Surrogate-model predictions

With estimated r²SCAN+rVV10, we obtain for R-3m Ba2NF(0001) on Fd-3m Si(111) a work of separation of 1.64 J/m².
With estimated r²SCAN+rVV10, we obtain for cubic copper(111) on orthorhombic yttrium fluoride (010) (remark: this method failed a lab check: work of separation) a work of separation of 0.37 J/m².